Neither calculated nor measured, every value below is a machine-learned model's estimate of what the named method would find. Some random noise has been added.

For reference, the surrogate HSE06 pairing energy (neutral pair from neutral constituents, positive = bound) for the beryllium–cobalt complex (Be_Si–Co_i) in diamond cubic elemental silicon is 2.3 eV.
Turning to interstitial C next to Bi incorporated on the Ce sublattice in ceria (CeO2) (Fm-3m), the surrogate HSE06 binding energy for neutral defects (positive means attraction) amounts to about 2.72 eV.
The surrogate r2SCAN relaxed interfacial work of separation for the Ag(111)/TiO₂(110) (rutile structure) interface with O at 9.6 atoms per nm² (remark: not checked against measurements) is 0.7 J/m2.
This section concerns Sb occupying one Si site at the plane of contact between Pb and Si(001) (remark: an idealized interface), whose energy of segregation (dopant at the optimal interface site minus dopant in the semiconductor) in surrogate r2SCAN is -1.2 eV.
